Estimates, from a fitted model

# ML-estimated room-temperature thermal conductivity [W/(m K)]; ML-estimated temperature of fusion [kelvins]; ML-estimated volume per atom [Å³]; ML-estimated rigidity modulus [GPa]; ML-estimated Debye temperature [K]
Zn₀.₉₉Be₀.₀₁Se 11 1700 22.6 29.2 277
Pr₃In₂N₅ 3.3 1700 15.63 67 379
Zn0.94Be0.06Se (space group F-43m) 7.0 1700 22.3 30.0 281
Mg₀.₈Mn₀.₂Ag₀.₉₆₅Ni₀.₀₀₅As₀.₉₉ 0.9 1100 19.37 27.8 226
LiAg2I3 0.21 620 32.7 5.5 106
Cu₃NbTe₃.₆₂Se₀.₃₈ 2.4 1200 25.5 22.8 218
MgBi (space group Pbca, #61) 6.4 720 29.2 17.4 167
LiBWO₅ 3.7 1200 11.14 41.7 418
Cl₀.₇I₀.₃F₅ 0.9 230 15.05 6.3 182
LiSbOF₄ 2.3 820 12.62 23.2 316
MgP 3.6 1500 19.67 37.5 462
CrSbSe 3.0 1200 22.2 31.2 252
GaSiTe₃ 1.1 890 29.6 15.7 184
TaAgS₂O₇ 1.5 960 13.73 29.3 307
Y₃Fe₄As₁₃ 2.5 1400 17.74 71 376
Dy₅Se₆ 8 2100 24.7 36.4 243
Zn0.89Be0.11Se 5.1 1600 22.0 30.7 283
NaGaSe2 (space group Pna21) 2.0 1000 25.6 10.8 194
GaSb₀.₃P₀.₇ 15 1300 22.5 47.0 372
Au₂O₂.₉₇S₀.₀₃ 8 1000 13.19 37.7 253
BaSrP2Be 1.6 1600 25.0 30.7 301
Bi₃VO₇ (space group Cmcm, #63) 1.2 1200 15.07 33.5 262
HoSiTe₃ 1.2 1300 31.7 15.5 168
Ho₂TiIrO₇ 2.4 2000 11.83 72 402
PbCu₂ICl₂ 0.38 700 25.0 11.5 154
Mg₂SiSn₂ 20 760 23.3 19.7 242
K₂La₆Si₆Cl₂O₂₉ 2.5 1600 14.19 40.0 440
Lu₂CdGe₂ 16 1700 21.2 52 274
MgCrAs₂ 3.7 1400 17.79 43.8 310
GeO (germanium(II) oxide) 6.4 1000 15.04 32.5 380
Mg₂Cd₆Sn₃S₁₁ 0.76 1200 21.9 25.8 255
Tl₉BiO₆ 0.77 780 22.2 11.7 125